| Formula | Space group | Case | Theory | E$_{f}$ [eV] |
|---|---|---|---|---|
| cadmium lead sulfide CdPb$_{2}$S$_{3}$ | Immm, no. 71 | point defect V$_{S}$ (q = 0), S-rich | ML-r²SCAN+rVV10 | 2.4 |
| Sc2Te | P-3m1 | neutral Sc vacancy, Sc-rich | ML-r²SCAN | 1.0 |
| manganese aluminum gallium nitride Mn$_{4}$AlGaN$_{2}$ | Pn$\bar{3}$, no. 201 | point defect V$_{Ga}$ (q = 0), Ga-rich | ML-r²SCAN | 1.4 |
| strontium copper zinc oxide Sr$_{9}$Cu$_{2}$Zn$_{4}$O$_{14}$ | C2/m, no. 12 | point defect V$_{Sr}$ (q = 0), Sr-rich | ML-r²SCAN | 6.8 |
| pyrochlore neodymium zirconate | - | point defect V$_{O}$ (q = 0), O-rich | ML-r²SCAN+rVV10 | 6.3 |
| ScNbO$_{4}$ (scandium niobate) | P2/c, no. 13 | point defect V$_{Nb}$ (q = 0), Nb-rich | ML-r²SCAN | 15.2 |
| TiP3N6 | Pm | neutral N vacancy, N-rich | ML-r²SCAN+rVV10 | 2.2 |
| YFeB4 | Pbam | neutral B vacancy, B-rich | ML-r²SCAN | 2.3 |
| As$_{2}$Ba$_{3}$BiO$_{9}$ | P6$_{3}$/mmc, no. 194 | point defect V$_{Bi}$ (q = 0), Bi-rich | ML-r²SCAN | -0.4 |
| Tb5YN4 | P-3m1 | neutral N vacancy, N-rich | ML-r²SCAN | 4.4 |
| Fe$_{2}$O$_{15}$Si$_{7}$ | R32, no. 155 | point defect V$_{O}$ (q = 0), O-rich | ML-r²SCAN | 5.5 |
| Ba-Pd compound BaPd$_{5}$ | P6/mmm, no. 191 | point defect V$_{Ba}$ (q = 0), Ba-rich | ML-r²SCAN | 5.1 |
| hafnium titanium zinc oxide Hf$_{4}$Ti$_{12}$Zn$_{2}$O$_{3}$ | Pm, no. 6 | point defect V$_{Hf}$ (q = 0), Hf-rich | ML-r²SCAN | 3.1 |
| holmium gallium sulfide Ho$_{3}$GaS$_{6}$ | Cmc2$_{1}$, no. 36 | point defect V$_{S}$ (q = 0), S-rich | ML-r²SCAN | 3.5 |
| cesium sodium rhodium oxide CsNaRh$_{4}$O$_{8}$ | R3m, no. 160 | point defect V$_{O}$ (q = 0), O-rich | ML-r²SCAN | 2.4 |
| MgMnO$_{6}$Si$_{2}$ | C2/c, no. 15 | point defect V$_{O}$ (q = 0), O-rich | ML-r²SCAN+U | 6.0 |